Rough figures, taken from calculations and perturbed at random

approximate DFT-r2SCAN run on indium phosphide, Al diffusing interstitially, charge state +1 finished: migration energy (Em) for three-dimensional transport = 0.78 eV
approximate DFT-HSE06 run on InGaZnO4 in P2/m, Fe migration by the interstitial mechanism, ordered crystalline, charge +2, unpaired electrons: 4 finished: migration barrier along [0 1 0] = 0.78 eV
approximate DFT-r2SCAN run on NiSi in Pnma, Nb migration by the vacancy mechanism, orthorhombic, on Ni's site, paired with a vacancy of Ni finished: migration barrier along [0 1 0] = 2.03 eV
approximate DFT-r2SCAN run on hexagonal lanthanum oxide, Pt diffusing interstitially, charge state 0 finished: migration barrier in the (0 0 1) plane = 0.7 eV
approximate DFT-r2SCAN run on hcp cobalt, C diffusing interstitially finished: migration barrier in the (0 0 1) plane = 1.17 eV
approximate DFT-r2SCAN run on rutile tin dioxide, W diffusing interstitially, charge state +6 (remark: r2SCAN's barrier changed by -0.32 eV from the smaller supercell to the larger, so it may not be converged in the cell's size; In r2SCAN another form that isn't compact lies up to 0.2 eV below the one that the barrier counts from; The lowest form's or the saddle's largest moves, in the smaller cell and then in HSE06, add up to over 0.8 Å, so HSE06's value is less sure) finished: migration barrier in the (0 0 1) plane = 1.22 eV
approximate DFT-r2SCAN run on hexagonal boron nitride, Zn diffusing interstitially, charge state +2 finished: migration barrier in the (0 0 1) plane = 0.26 eV
approximate DFT-r2SCAN run on rutile germanium dioxide, Ti diffusing interstitially, charge state +2 (remark: At the highest saddle the closed shell isn't the lowest electronic state) finished: migration barrier along [0 0 1] = 2.6 eV
approximate DFT-r2SCAN run on bulk 2H-tungsten diselenide, Br diffusing interstitially, charge state +1 finished: migration barrier in the (0 0 1) plane = 0.62 eV
approximate DFT-r2SCAN run on rock-salt tantalum carbide, diffusion of the W_Ta-Vac_Ta complex finished: migration energy (Em) for three-dimensional transport = 4.72 eV
approximate DFT-HSE06 run on silicon, Ta diffusing interstitially, charge state 0, unpaired electrons: 1 (remark: If the spin changes on the way, to 3 unpaired electrons, the barrier in r2SCAN could be as low as 2.43 eV; If the spin changes on the way, to 3 unpaired electrons, the barrier in HSE06 could be as low as 2.36 eV) finished: migration energy (Em) for three-dimensional transport = 2.42 eV
approximate DFT-r2SCAN run on rutile titanium dioxide, Ar diffusing interstitially, charge state 0 (remark: In r2SCAN a form with the displaced host atom further from the guest, or the host further rearranged, lies up to 0.3 eV below the lowest compact form) finished: migration barrier along [0 0 1] = 1 eV
approximate DFT-r2SCAN run on fluorite-type nickel disilicide, He diffusing interstitially finished: migration energy (Em) for three-dimensional transport = 3.53 eV
approximate DFT-r2SCAN run on Ga2O3 in C2/m, Cr migration by the interstitial mechanism, β-phase, charge +3, unpaired electrons: 3 (remark: In r2SCAN a form with the displaced host atom further from the guest, or the host further rearranged, lies up to 0.3 eV below the lowest compact form; By the program's test, r2SCAN's top is a crossing of two electronic states, and not a smooth saddle) finished: migration barrier along [0 0 1] = 1.37 eV
approximate DFT-r2SCAN run on zinc-blende ZnS, Br diffusing interstitially, charge state +1 finished: migration energy (Em) for three-dimensional transport = 1.14 eV
approximate DFT-r2SCAN run on 3C-silicon carbide, N diffusing interstitially, charge state +1, unpaired electrons: 2 (remark: If the spin changes on the way, to 0 unpaired electrons, the barrier in r2SCAN could be as low as 1.42 eV; If the spin changes on the way, to 0 unpaired electrons, the barrier in HSE06 could be as low as 1.19 eV) finished: migration energy (Em) for three-dimensional transport = 3.04 eV
approximate DFT-r2SCAN run on monoclinic hafnium oxide, Mn diffusing interstitially, charge state +3, unpaired electrons: 4 finished: migration barrier in the (1 0 0) plane = 3.49 eV
approximate DFT-r2SCAN run on bixbyite scandium oxide, Pd diffusing interstitially, charge state +2, unpaired electrons: 2 (remark: If the spin changes on the way, to 0 unpaired electrons, the barrier in r2SCAN could be as low as 1.37 eV; If the spin changes on the way, to 0 unpaired electrons, the barrier in HSE06 could be as low as 1.28 eV) finished: migration energy (Em) for three-dimensional transport = 2.2 eV
approximate DFT-r2SCAN run on gallium nitride, diffusion of the Mg_Ga-Vac_Ga complex, charge state -4 (remark: The guest and the vacancy have formal charges of one sign, so they may repel, and be kept together only by the definition) finished: migration barrier in the (0 0 1) plane = 2.22 eV
approximate DFT-r2SCAN run on corundum alumina, Ta diffusing interstitially, charge state +2, unpaired electrons: 1 finished: migration barrier along [0 0 1] = 2.64 eV
approximate DFT-HSE06 run on zircon-type ZrSiO4, Pt diffusing interstitially, charge state +2 finished: migration barrier along [0 0 1] = 1.29 eV
approximate DFT-r2SCAN run on bixbyite yttrium oxide, Zn diffusing interstitially, charge state 0 (remark: In r2SCAN a form with the displaced host atom further from the guest, or the host further rearranged, lies up to 0.4 eV below the lowest compact form) finished: migration energy (Em) for three-dimensional transport = 0.37 eV
approximate DFT-HSE06 run on rhombohedral lanthanum aluminate, Mn diffusing interstitially, charge state 0, unpaired electrons: 1 finished: migration barrier along [1 2 -1] = 2.18 eV
approximate DFT-r2SCAN run on SnO in P4/nmm, Cl migration by the interstitial mechanism, tetragonal, charge -1 finished: migration barrier in the (0 0 1) plane = 0.4 eV